# ML estimates for materials that may not exist

Task: estimate the ML model of a dielectric-dependent hybrid with spin–orbit coupling result for KTaO3/LaGa0.5Sc0.5O3 on YGa0.25Lu0.75O3(001) (remark: this method failed a lab check).
Answer: hole barrier from the first layer into the second -0.03 eV